Machine-learning estimates, not calculations

[ML-r2SCAN+rVV10] PtCoO2(0001) [R-3m]/KNbO3(100) [Amm2] (remark: this method failed a lab check: work of separation): work per unit area to separate the interface into two free surfaces = 0.85 J/m2
[ML-r2SCAN+rVV10] Fm-3m Al(111) on P4/nmm ZrS(001): work per unit area to separate the interface into two free surfaces = 0.66 J/m2
[ML-r2SCAN+rVV10] Cmc21 WP2(010) on R-3m PtTe(0001): work per unit area to separate the interface into two free surfaces = 0.49 J/m2
[ML-r2SCAN+rVV10] TiSb2(101) [I4/mcm]/Ag(111) [Fm-3m]: work per unit area to separate the interface into two free surfaces = 1.59 J/m2